## wurtz-stannite Cu2HgSiSe4(110) covered by hexagonal ZnO(0001)A, lattice match 2
ML-r2SCAN+rVV10 with HSE06 band edges results
valence offset (film less substrate): -1.31 eV

## trigonal HfTe2(0001)/trirutile MgTa2O6(100)
ML-r2SCAN+rVV10 results
remark: this method failed a lab check
work of separation: 0.23 J/m²

## non-crystalline In–Sb–Te–Se (23 at.% In, 28 at.% Sb, 23 at.% Te and 26 at.% Se)
ML-r2SCAN+rVV10 results
remark: a learned potential made the glass
Young's modulus: 27.2 GPa

## Sr2ZnSnO5(010) surface (Cmc2_1)
ML-r2SCAN meta-GGA results
surface energy: 0.99 J/m2